Surrogate-model predictions

Task: estimate the surrogate r2SCAN+rVV10 result for the Li(110)/cubic LaAlO3(110) interface (remark: this method failed a lab check: work of separation).
Answer: work of separation 1.48 J/m²

Q: What does surrogate r2SCAN+rVV10 give for Pnma Sr2Si(100) on Fm-3m MgO(100)?
A: The work of separation is 0.36 J/m².

Task: estimate the surrogate r2SCAN+rVV10 result for the WB(001)/LaPt2(100) interface.
Answer: work of separation 3.13 J/m²

Q: What does surrogate r2SCAN+rVV10 give for C2/m Ni3Sn4(20-1) on R-3m RbHoS2(0001) (remark: this method failed a lab check: work of separation)?
A: The work of separation is 0.43 J/m².

Q: What does surrogate r2SCAN+rVV10 give for the Ti-terminated PbTiO3(100)–Ga(010) interface (remark: this method failed a lab check: a work of adhesion's change between two substrates)?
A: The work of separation is 0.85 J/m².

Task: estimate the surrogate r2SCAN+rVV10 result for Fm-3m Tl2PtCl6(111) on R-3m CuInO2(01-12).
Answer: work of separation 0.74 J/m²

Task: estimate the surrogate r2SCAN+rVV10 result for the InGaSb2(100) [zincblende (110)]/SnSe(010) [Cmcm] interface.
Answer: work of separation 0.36 J/m²

Task: estimate the surrogate r2SCAN+rVV10 result for the ZrRu(110)/Pd3S(001) interface.
Answer: work of separation 3.3 J/m²

Q: What does surrogate r2SCAN+rVV10 give for the Au(110)/Nb(111) interface?
A: The work of separation is 4.16 J/m².

Q: What does surrogate r2SCAN+rVV10 give for P63/mmc Os(10-11) on P63/m Ti3Se4(10-10)?
A: The work of separation is 2.58 J/m².

Task: estimate the surrogate r2SCAN+rVV10 result for the Ti3InN(100)/SnO(001) interface (remark: this method failed a lab check: work of separation).
Answer: work of separation 0.95 J/m²

Q: What does surrogate r2SCAN+rVV10 give for the Pt6Si5(001)/BaAg2(011) interface?
A: The work of separation is 1.92 J/m².

Task: estimate the surrogate r2SCAN+rVV10 result for the AlInP2(100) [zincblende (110)]/K2Te(111) interface.
Answer: work of separation 0.25 J/m²

Task: estimate the surrogate r2SCAN+rVV10 result for the MgAg(100)/TiW(100) [bcc (100)] interface.
Answer: work of separation 3.26 J/m²

Task: estimate the surrogate r2SCAN+rVV10 result for the PtGe(001)/Bi2TeO6(010) interface (remark: this method failed a lab check: work of separation).
Answer: work of separation 1.47 J/m²

Task: estimate the surrogate r2SCAN+rVV10 result for the ErSb(100)/Re(10-10) interface.
Answer: work of separation 2.77 J/m²